Estimates for ideal, clean interfaces

Crystal, Method, Remark, Interfacial work of separation [J/m^2]
AgMg(110)/Ga2O3(0001) (corundum structure), ML-r2SCAN+rVV10, this method failed a lab check: a work of adhesion's change between two substrates, 2.21
Be(0001)/TaB(101) (CrB structure), ML-r2SCAN+rVV10, "this method has passed no lab check, and failed one on pairs that react", 3.35
tetragonal SrGa4(103)/hexagonal Y5Ge3(10-10) interface, ML-r2SCAN+rVV10, -, 1.85
I4/mmm ZrAl3(101) on Pm-3m AuZn(110), ML-r2SCAN+rVV10, -, 2.68
orthorhombic PtSi(101)/tetragonal Bi2O2Se(101) interface, ML-r2SCAN+rVV10, this method failed a lab check: work of separation, 0.93
tetragonal CoGa3(111)/cubic RuAl(100) interface, ML-r2SCAN+rVV10, -, 4.85
hexagonal ZrTe(10-11)/cubic ThN(111) interface, ML-r2SCAN+rVV10, -, 2.24
cubic YAg(110)/orthorhombic Pd7Se4(010) interface, ML-r2SCAN+rVV10, -, 3.58
I4/mcm Fe2B(001) on Fm-3m VH2(111), ML-r2SCAN+rVV10, -, 4.02
orthorhombic Sb2Se3(100)/cubic PtP2(100) interface, ML-r2SCAN+rVV10, -, 0.7
La(111) on Y2SiO5(001) (X2 oxyorthosilicate structure), ML-r2SCAN+rVV10, this method failed a lab check: a work of adhesion's change between two substrates, 1.39
cubic CdS(110)/tetragonal AlGaAs2(112) [zincblende (110)] interface, ML-r2SCAN+rVV10, -, 1.57
P-6m2 LiPd(10-11) on Cmc21 Ag2GeS3(100), ML-r2SCAN+rVV10, this method failed a lab check: work of separation, 1.45
hexagonal WC(10-10)/cubic LaNi2(100) interface, ML-r2SCAN+rVV10, -, 3.9
Fm-3m ThGe(100) on I41/amd ThCl4(001), ML-r2SCAN+rVV10, this method failed a lab check: work of separation, 0.63
cubic Ag(110)/cubic NdZn(110) interface, ML-r2SCAN+rVV10, -, 2.15
orthorhombic FeAl6(100)/rhombohedral CdCN2(01-12) interface, ML-r2SCAN+rVV10, this method failed a lab check: work of separation, 1.24
cubic NdMg2(110)/cubic NdSe(100) interface, ML-r2SCAN+rVV10, -, 1.24
tetragonal W5Si3(100)/trigonal CdAs2O6(10-10) interface, ML-r2SCAN+rVV10, this method failed a lab check: work of separation, 2.99
P6222 NbGe2(10-11) on R-3c GaF3(0001), ML-r2SCAN+rVV10, this method failed a lab check: work of separation, 1.04
rhombohedral RbLaO2(10-14)/monoclinic HfSe3(001) interface, ML-r2SCAN+rVV10, -, 0.51
orthorhombic Fe3Al2Si4(010)/orthorhombic Ni2Si(001) interface, ML-r2SCAN+rVV10, -, 3.94
cubic HoAs(100)/tetragonal CuInS2(110) interface, ML-r2SCAN+rVV10, this method failed a lab check: work of separation, 0.87
tetragonal PdHg(101)/orthorhombic W2C(010) interface, ML-r2SCAN+rVV10, -, 2.99